At the ML-r2SCAN meta-GGA level, orthorhombic TbBiSc2S4 (space group Cmcm, orthorhombic) shows a dip position in the reflection spectrum of 580 nm.